Machine-learning estimates, not calculations

Crystal & Theory & Remark & Work of separation [J m⁻²] \\
\hline
Pd$_{20}$Te$_{7}$ (01$\bar{1}$2) [R$\bar{3}$]/RbF (100) [Fm$\bar{3}$m] stack & ML-predicted r2SCAN+rVV10 & this method failed a lab check: work of separation & 0.4 \\
P-31m Ta2N(10-10) on Fm-3m LaSb(100) & ML-predicted r2SCAN+rVV10 & - & 2.02 \\
Pm-3m SrHg(111) on R-3 La4Ti3O12(01-12) & ML-predicted r2SCAN+rVV10 & this method failed a lab check: work of separation & 1.61 \\
Hf (0001) [P6$_{3}$/mmc]/TaNi$_{2}$ (112) [I4/mmm] stack & ML-predicted r2SCAN+rVV10 & - & 4.77 \\
GaSe (0001) [P$\bar{6}$m2]/Na$_{2}$PtO$_{2}$ (010) [Immm] stack & ML-predicted r2SCAN+rVV10 & - & 0.47 \\
Fm-3m Ac(111) on R3m BaTiO3(11-20) & ML-predicted r2SCAN+rVV10 & this method failed a lab check: work of separation & 1.55 \\
YGa$_{2}$ (11$\bar{2}$0) [P6/mmm]/LaPb$_{3}$ (111) [Pm$\bar{3}$m] stack & ML-predicted r2SCAN+rVV10 & - & 1.59 \\
Ni$_{3}$Se$_{2}$ (10$\bar{1}$1) [R32]/InSe (0001) [P6$_{3}$/mmc] stack & ML-predicted r2SCAN+rVV10 & this method failed a lab check: work of separation & 0.33 \\
Cmce KO(110) on Fm-3m Ba2MgWO6(110) & ML-predicted r2SCAN+rVV10 & - & 0.8 \\
ZrGe (110) [Pnma]/LaRh$_{2}$ (100) [Fd$\bar{3}$m] stack & ML-predicted r2SCAN+rVV10 & - & 2.93 \\
VN (100) [Fm$\bar{3}$m]/LaS (100) [Fm$\bar{3}$m] stack & ML-predicted r2SCAN+rVV10 & - & 1.43 \\
TaS$_{2}$ (0001) [P6$_{3}$/mmc]/CuInSe$_{2}$ (101) [I$\bar{4}$2d] stack & ML-predicted r2SCAN+rVV10 & this method failed a lab check: work of separation & 0.41 \\
R-3m LiPb(11-20) on Pbam PbZrO3(100) & ML-predicted r2SCAN+rVV10 & this method failed a lab check: work of separation & 0.62 \\
MgWO$_{4}$ (110) [P2/c]/ZnTe (110) [F$\bar{4}$3m] stack & ML-predicted r2SCAN+rVV10 & - & 0.23 \\
ScPt$_{3}$ (100) [Pm$\bar{3}$m]/Pd$_{20}$Te$_{7}$ (01$\bar{1}$2) [R$\bar{3}$] stack & ML-predicted r2SCAN+rVV10 & - & 3.21 \\
Rh$_{2}$P (110) [Fm$\bar{3}$m]/Co (0001) [P6$_{3}$/mmc] stack & ML-predicted r2SCAN+rVV10 & - & 3.44 \\